{"formula": "B2Li3Nb3O12", "sg": "P31m", "xc": "ML-r²SCAN", "largest squared thickness coupling factor [%]": 24.79}
{"formula": "CeGeTi", "sg": "I4/mmm", "xc": "ML-r²SCAN", "K [GPa]": 70}